Estimates, from a fitted model

# ML-estimated band gap [electronvolts]; ML-estimated characteristic Debye temperature [kelvins]; ML-estimated volume per atom [Å³]
RbBiP₄O₁₂: 4.53, 373, 13.98
RbBaBr1.3Cl1.7: 6.83, 164, 35.7
cubic cesium silver iron chloride: 1.91, 177, 27.3
Ag₂BiBr₅: 2.27, 121, 29.7
ZnNiIr₀.₂Pt₀.₈O₄ (No. 74): 1.80, 364, 10.73
Sr2Si0.43Ge0.57O3F2: 5.83, 403, 14.50
P₀.₈₈As₀.₁₂: 0.24, 300, 19.87
CaNi(CN)₄: 3.31, 288, 17.25
ZnSb₂: 0.62, 233, 29.6
Al₀.₇₅In₀.₂₅N: 3.98, 693, 11.52
Al₀.₇₉In₀.₂₁P: 2.41, 448, 21.5
K₂TiAg₂S₄ (No. 132): 2.27, 221, 24.6
CuH₅P₃.₅C₁.₅O₆: 3.15, 347, 11.23
LiFeSe₂ (No. 122): 0.79, 216, 22.1
Rb₀.₆In₀.₄BiF₆: 3.30, 178, 16.75
Rb4Zn0.06Cu0.94Dy2Cl12: 2.90, 178, 29.0